Surrogate-model predictions

zinc-blende GaSb (F-43m), Nb on Ga's site next to interstitial F by ML-HSE06 => complex binding energy for neutral pair from neutral constituents (energy cost of separating the pair) 0.2 eV
alpha-quartz GeO2, Na_Ge–N_i by ML-estimated HSE06 (remark: shallow levels aren't counted) => (-3/-2) defect level above the top of the valence band 5.25 eV
CuAu-type In0.5Ga0.5As, Ag_Ga–Cu_i, long-range-ordered alloy by estimated HSE06 => complex binding energy for Ag_Ga (q = -2) + Cu_i (q = +1) → (Ag_Ga–Cu_i) (q = -1) (energy cost of separating the pair) 0.8 eV
monoclinic ZrO2, Ba_Zr–P_O by ML-estimated HSE06 => complex binding energy for neutral pair from neutral constituents (energy cost of separating the pair) 3.83 eV
wurtzite GaN (P63mc), Lu on Ga's site next to interstitial Fe by ML-predicted HSE06 (remark: shallow levels aren't counted) => (0/+1) defect level above the top of the valence band 2.58 eV
monoclinic HfO2 (#14), Cu_Hf–Cu_i by estimated HSE06 (remark: shallow levels aren't counted) => (-1/0) defect level above the top of the valence band 2.66 eV
4H-SiC, Sb incorporated on the Si sublattice complexed with vanadium incorporated on the Si sublattice by ML-predicted HSE06 (remark: shallow levels aren't counted) => (+1/+2) defect level below the bottom of the conduction band 2.51 eV
fluorite CaF2, Ga_Ca–V_Ca by estimated HSE06 (remark: shallow levels aren't counted) => (0/+1) defect level above the top of the valence band 1.36 eV
NiSi (Pnma), Ge migration by the vacancy mechanism, orthorhombic, on Si's site, paired with a vacancy of Si by estimated r2SCAN => migration barrier 1.61 eV
GaAs, C_Ga–Hf_Ga by ML-predicted HSE06 => complex binding energy for Fermi energy at the conduction band edge (energy cost of separating the pair) 0.71 eV
HfZrO4 (Pc), B on Hf's site next to Ge on Hf's site, an ordered alloy by ML-HSE06 => complex binding energy for Fermi energy at the conduction band edge (energy cost of separating the pair) -0.18 eV
zircon-type HfSiO4, Mn_i diffusion, charge state +1 by surrogate HSE06 => migration barrier 0.64 eV
InGaZnO4 (#10), Ti_Zn–K_i, long-range-ordered alloy by ML-HSE06 => complex binding energy for Fermi energy at mid-gap (energy cost of separating the pair) -0.66 eV
diamond (C), Cu interstitial complexed with a vanadium interstitial by ML-estimated HSE06 (remark: shallow levels aren't counted) => (+2/+3) defect level above the top of the valence band 0.47 eV
molybdenite (MoS2) (#194), W_Mo–Na_i by estimated HSE06 => complex binding energy for neutral pair from neutral constituents (energy cost of separating the pair) -0.1 eV
cubic Sc2O3 (#206), Cl_O–Cu_i by ML-predicted HSE06 => complex binding energy for Cl_O (q = +1) + Cu_i (q = +2) → (Cl_O–Cu_i) (q = +3) (energy cost of separating the pair) -0.28 eV
diamond cubic Si (Fd-3m), Ag on Si's site next to C on Si's site by ML-estimated HSE06 => complex binding energy for Ag_Si (q = 0) + C_Si (q = 0) → (Ag_Si–C_Si) (q = 0) (energy cost of separating the pair) 0.77 eV
beta-Si3N4 (P63/m), As on N's site next to B on Si's site by surrogate HSE06 => complex binding energy for neutral pair from neutral constituents (energy cost of separating the pair) 2.28 eV
α-quartz SiO2, Cu_i diffusion, charge state +2 by ML-HSE06 => migration barrier 0.14 eV
cubic Y2O3, Lu_Y–Ta_Y by surrogate HSE06 => complex binding energy for Lu_Y (q = 0) + Ta_Y (q = 0) → (Lu_Y–Ta_Y) (q = 0) (energy cost of separating the pair) 0.13 eV
InP, Ag_In–Sc_In by surrogate HSE06 (remark: shallow levels aren't counted) => (-1/0) defect level above the top of the valence band 0.25 eV
zincblende Si0.5Ge0.5, Sn_Ge–V_Ge, long-range-ordered alloy by surrogate HSE06 => complex binding energy for Sn_Ge (q = 0) + V_Ge (q = -1) → (Sn_Ge–V_Ge) (q = -1) (energy cost of separating the pair) 0.44 eV
CdTe, Au_i diffusion, charge state +1 by surrogate HSE06 => migration barrier 0.47 eV
monoclinic Ga2O3, Ge_Ga–Si_O by ML-HSE06 => complex binding energy for neutral pair from neutral constituents (energy cost of separating the pair) 1.61 eV
ZrSiO4 (I41/amd), Sb migration by the interstitial mechanism, zircon-type, charge -1 by ML-estimated r2SCAN => migration barrier 0.52 eV
AlN, Ag_i diffusion, charge state +2 by estimated HSE06 => migration barrier 1.15 eV
bixbyite In2O3 (#206), S_O–Se_O by surrogate HSE06 (remark: shallow levels aren't counted) => (+4/+6) defect level above the top of the valence band 0.48 eV
rhombohedral LaAlO3, Co_i diffusion, charge state +1 by surrogate r2SCAN => migration barrier 2.17 eV
rutile TiO2 (P42/mnm), Sr on Ti's site next to interstitial Mn by ML-estimated HSE06 (remark: shallow levels aren't counted) => (+2/+4) defect level above the top of the valence band 0.41 eV
wurtzite BeO, Sb_i diffusion, charge state +1 by ML-r2SCAN => migration barrier 1.34 eV
cuprite Cu2O, Br_i diffusion, charge state -1 by ML-estimated r2SCAN => migration barrier 0.28 eV
α-Al2O3 (#167), B_Al–Fe_Al by estimated HSE06 => complex binding energy for B_Al (q = +1) + Fe_Al (q = +2) → (B_Al–Fe_Al) (q = +3) (energy cost of separating the pair) -0.07 eV